Calculated results with some random noise added

crystal & system & method & remark & result \\
\hline
monoclinic HfO2 & nearest-neighbour pair of the F_O substitutional defect and the Y_Hf substitutional defect & approximate HSE06 & - & 0/-1 ionization level above the VBM 5.48 eV \\
β-SiC & Si vacancy & approximate HSE06 & v_Si can rearrange into a lower defect & 0/-1 thermodynamic level (from VBM) 1.89 eV \\